Estimated by a model fitted to DFT

formula	theory	remark	result
CsCl-type NdCd(111)/hexagonal ZrNi3(0001) stack	estimated r2SCAN+rVV10	-	work of separation (WoS) 3.2 J/m^2
B2 YAg(111)/tetragonal Nb5Si3(110) stack	estimated r2SCAN+rVV10	-	work of separation (WoS) 2.8 J/m^2
cubic CoSi2(110)/antifluorite K2S(111) stack	estimated r2SCAN+rVV10	this method failed a lab check: work of separation	work of separation (WoS) 0.4 J/m^2
fcc Au(111)/L12 ThRh3(100) stack	estimated r2SCAN+rVV10	-	work of separation (WoS) 3.2 J/m^2
hexagonal MoC(10-10)/cubic CsH(100) stack	estimated r2SCAN+rVV10	this method failed a lab check: work of separation	work of separation (WoS) 0.6 J/m^2
Cr(110)/δ-MoN-structured MoN(10−10) interface	estimated r2SCAN+rVV10	this method has passed no lab check, and failed one on pairs that react	interfacial cleavage energy 3.9 J/m^2
Cmmm BiTi8O7(010) on P63/mmc Ti2GaN(0001)	estimated r2SCAN+rVV10	-	work of separation (WoS) 3.3 J/m^2
cubic SrMg(110)/fcc Pt(111) stack	estimated r2SCAN+rVV10	-	work of separation (WoS) 3.5 J/m^2
orthorhombic Fe3Al2Si4(001)/Heusler Co2FeSi(111) stack	estimated r2SCAN+rVV10	-	work of separation (WoS) 4.9 J/m^2
Pnma HfSi(001) on P63mc BeO(10-10)	estimated r2SCAN+rVV10	this method failed a lab check: work of separation	work of separation (WoS) 0.8 J/m^2
hexagonal ZrNi3(0001)/fcc Co(111) stack	estimated r2SCAN+rVV10	-	work of separation (WoS) 4.1 J/m^2
perovskite Ti3AlC(100)/β-ThCl4(001) stack	estimated r2SCAN+rVV10	this method failed a lab check: work of separation	work of separation (WoS) 1 J/m^2
α2-Ti3Al(0001)/hexagonal BaAg5(0001) stack	estimated r2SCAN+rVV10	-	work of separation (WoS) 2.9 J/m^2
P6/mmm ScB2(11-20) on R-3m GaGeTe(0001)	estimated r2SCAN+rVV10	this method failed a lab check: work of separation	work of separation (WoS) 0.7 J/m^2
tetragonal V5Si3(110)/hexagonal TaSi2(10-10) stack	estimated r2SCAN+rVV10	-	work of separation (WoS) 4.3 J/m^2
orthorhombic CsPbBr3(010)/cubic ScF3(100) stack	estimated r2SCAN+rVV10	-	work of separation (WoS) 0.6 J/m^2